Estimated by a model fitted to DFT

1. 4H-silicon carbide, substitutional Fe impurity at the C site adjacent to a substitutional As impurity at the Si site (Fe_C–As_Si): ML-predicted HSE06 binding energy (As_Si• + Fe_C•• -> (As_Si–Fe_C)•••, positive = bound) -0.55 eV